Estimates, from a fitted model

For each compound: ML-estimated band-gap energy [eV]; ML-estimated Young's modulus [GPa]
BaNaN is 0.98 45.3
Hg0.99Cd0.01O is 2.18 39.8
EuNb4AgO12 is 2.57 192
K0.1Rb0.9YHgSe3 is 2.43 42.6
Na2Hg0.6Cd0.4Ge2S6 is 2.72 32.2
ZnAgH6C5N3O is 3.07 21.5
La0.98Ce0.02As3O9 [C2221] is 5.06 88
Ba2Lu0.25Sb0.75AsSe5 is 1.45 44.6
Cd3(SI)2 is 2.61 31.8
Gd2GeTeO4 is 2.31 110
Zn0.82S0.7Ga0.18P0.3 is 2.66 101
K2CdSnS4 is 2.85 32.0
Al0.94In0.06N is 5.33 298
FeAg2GeS4 is 1.91 55
Ba1.655Sr0.069H2.447F is 3.38 51
Pb0.6Sn0.4Se is 0.10 69
Li2ZrHgS4 [Pmn21, no. 31] is 2.63 39.9
NiP0.6C2N1.4 is 2.06 55
Ca5Ta2Nb2O15 is 4.01 192
LiY(CO3)2 is 6.60 101
Dy3InS6 is 2.07 85
Cs2TlScI6 is 2.58 17.7
Ag3B0.88Sn0.12S4 is 1.86 35.5
AlN0.94P0.06 is 5.34 301